Values estimated by a neural network for known or invented materials.

Sc$_2$O$_2$S (0001) with a PbI$_2$ (0001) [4H polytype] overlayer by ML-r2SCAN+rVV10 with HSE06 band edges => barrier height for holes going from PbI$_2$ to Sc$_2$O$_2$S -0.7 eV
SrBiO$_3$ (011) with a PbZrO$_3$ (100) overlayer by ML-r2SCAN+rVV10 with HSE06 band edges => barrier height for holes going from PbZrO$_3$ to SrBiO$_3$ -0.4 eV
Cmce Bi2TeO6(110) on P-4m2 InGaSb2(100) [zincblende (110)] by ML-r2SCAN+rVV10 with HSE06 band edges => barrier height for holes going from Bi$_2$TeO$_6$ to InGaSb$_2$ -2.7 eV
P4/nmm LaOF(101) on P42/mnm SnO2(100), fit 2 by ML-r2SCAN+rVV10 with HSE06 band edges => barrier height for holes going from LaOF to SnO$_2$ 0.8 eV
K$_2$Pt (111) with a ThCu$_2$P$_2$ (0001) overlayer by ML-r2SCAN+rVV10 with HSE06 band edges => barrier height for holes going from ThCu$_2$P$_2$ to K$_2$Pt 0.8 eV
4H SiC(0001)A on F-43m GaAs(110) by ML-r2SCAN+rVV10 with HSE06 band edges => barrier height for holes going from SiC to GaAs -1.0 eV
R-3 MnTiO3(10-14) on Aea2 Si2CN4(100) by ML-r2SCAN+rVV10 with HSE06 band edges => barrier height for holes going from MnTiO$_3$ to Si$_2$CN$_4$ 0.2 eV
Ba$_3$Nb$_2$O$_8$ (0001) with a NaCl (110) overlayer by ML-r2SCAN+rVV10 with HSE06 band edges => barrier height for holes going from NaCl to Ba$_3$Nb$_2$O$_8$ -0.1 eV
cubic C (110) with an Ag$_2$GeS$_3$ (100) overlayer, lattice match 3 by ML-r2SCAN+rVV10 with HSE06 band edges => barrier height for holes going from Ag$_2$GeS$_3$ to C 0.7 eV
Ca$_2$SiO$_4$ (010) with an AlN (11$\bar{2}$0) overlayer by ML-r2SCAN+rVV10 with HSE06 band edges => barrier height for holes going from AlN to Ca$_2$SiO$_4$ 0.8 eV
I-42d CuGaSe2(110) on Cmce LaOS(110) by ML-r2SCAN+rVV10 with HSE06 band edges => barrier height for holes going from CuGaSe$_2$ to LaOS -0.5 eV
BAs (111)A with a BaF$_2$ (111) overlayer, lattice match 2 by ML-r2SCAN+rVV10 with HSE06 band edges => barrier height for holes going from BaF$_2$ to BAs -5.4 eV
InGaO$_3$ (10$\bar{1}$2) with a ferroelectric orthorhombic HfO$_2$ (100) overlayer by ML-r2SCAN+rVV10 with HSE06 band edges => barrier height for holes going from HfO$_2$ to InGaO$_3$ 0.1 eV
La$_4$Ti$_3$O$_{12}$ (0001) with a TbN (100) overlayer by ML-r2SCAN+rVV10 with HSE06 band edges (remark: 4f levels left out) => barrier height for holes going from TbN to La$_4$Ti$_3$O$_{12}$ 3.2 eV
trigonal SiO$_2$ (10$\bar{1}$0) with a CaSO$_4$ (001) overlayer, lattice match 2 by ML-r2SCAN+rVV10 with HSE06 band edges => barrier height for holes going from CaSO$_4$ to SiO$_2$ 0.7 eV
WS$_2$ (0001) with a tetragonal ZrO$_2$ (001) overlayer by ML-r2SCAN+rVV10 with HSE06 band edges => barrier height for holes going from ZrO$_2$ to WS$_2$ -3.4 eV
InS (100) with a Ba$_2$MgWO$_6$ (110) overlayer by ML-r2SCAN+rVV10 with HSE06 band edges => barrier height for holes going from Ba$_2$MgWO$_6$ to InS -1.2 eV
InGaAs$_2$ (100) [zincblende (110)] with an orthorhombic BaTiO$_3$ (100) overlayer by ML-r2SCAN+rVV10 with HSE06 band edges => barrier height for holes going from BaTiO$_3$ to InGaAs$_2$ -2.7 eV
orthorhombic CsPbBr$_3$ (010) with a TmN (100) overlayer by ML-r2SCAN+rVV10 with HSE06 band edges (remark: 4f levels left out) => barrier height for holes going from TmN to CsPbBr$_3$ 0.7 eV
Ag$_2$SO$_4$ (011) with a Na$_3$OCl (100) overlayer by ML-r2SCAN+rVV10 with HSE06 band edges => barrier height for holes going from Na$_3$OCl to Ag$_2$SO$_4$ 0.4 eV
Fm-3m RbF(100) on P-3m1 CaMg2Sb2(0001) by ML-r2SCAN+rVV10 with HSE06 band edges => barrier height for holes going from RbF to CaMg$_2$Sb$_2$ -6.4 eV
KF (100) with a cubic ZnS (110) overlayer by ML-r2SCAN+rVV10 with HSE06 band edges => barrier height for holes going from ZnS to KF 3.0 eV
In$_2$Si$_2$O$_7$ (110) with a LiCl (100) overlayer by ML-r2SCAN+rVV10 with HSE06 band edges => barrier height for holes going from LiCl to In$_2$Si$_2$O$_7$ 0.6 eV
TiO$_2$ (101) [I4$_1$/amd] with an YCuS$_2$ (100) overlayer by ML-r2SCAN+rVV10 with HSE06 band edges => barrier height for holes going from YCuS$_2$ to TiO$_2$ 2.7 eV
P31c Si3N4(10-10) on Fm-3m PbSe(100) by ML-r2SCAN+rVV10 with HSE06 band edges => barrier height for holes going from Si$_3$N$_4$ to PbSe -1.9 eV
Pnma YF3(010) on I41/amd HfSiO4(101) by ML-r2SCAN+rVV10 with HSE06 band edges => barrier height for holes going from YF$_3$ to HfSiO$_4$ -3.1 eV
CaNb$_2$O$_4$ (010) with a MgGeAs$_2$ (001) overlayer by ML-r2SCAN+rVV10 with HSE06 band edges => barrier height for holes going from MgGeAs$_2$ to CaNb$_2$O$_4$ -0.7 eV
InGaP$_2$ (100) [zincblende (110)] with a Sr$_2$Sn (001) overlayer by ML-r2SCAN+rVV10 with HSE06 band edges => barrier height for holes going from Sr$_2$Sn to InGaP$_2$ 0.8 eV
YF$_3$ (111) with a Cu$_2$CdGeTe$_4$ (103) overlayer by ML-r2SCAN+rVV10 with HSE06 band edges => barrier height for holes going from Cu$_2$CdGeTe$_4$ to YF$_3$ 5.8 eV
BiO$_2$ (100) with a hexagonal GaN (10$\bar{1}$0) overlayer by ML-r2SCAN+rVV10 with HSE06 band edges => barrier height for holes going from GaN to BiO$_2$ 0.9 eV
F-43m ZnTe(110) on R-3m Bi2Te2S(0001) by ML-r2SCAN+rVV10 with HSE06 band edges => barrier height for holes going from ZnTe to Bi$_2$Te$_2$S 0.0 eV
Pnma NaMgF3(001) on R-3m GeSb2Te4(0001) by ML-r2SCAN+rVV10 with HSE06 band edges => barrier height for holes going from NaMgF$_3$ to GeSb$_2$Te$_4$ -5.6 eV